| compound | functional | valence-band offset (film minus the substrate) [eV] |
|---|---|---|
| enargite-type Cu₃PSe₄ (010) deposited on orthorhombic PbZrO₃ (100), fit 2 | ML-r2SCAN+rVV10 with HSE06 band edges | 0.87 |